Surrogate-model predictions

| Compound | Space group | System | Theory | Result |
|---|---|---|---|---|
| hexagonal La2O3 | P-3m1 | interstitial H next to interstitial vanadium (V, which isn't a vacancy) | surrogate HSE06 | E_bind (> 0 is attractive) for Hᵢ′ + vanadiumᵢ× → (Hᵢ–vanadiumᵢ)′ 0.33 eV |
| wurtzite AlN | - | Y-Fe pair (Y_Al–Fe_Al) | surrogate HSE06 | E_bind (> 0 is attractive) for Fe_Al× + Y_Al× → (Fe_Al–Y_Al)× 0.09 eV |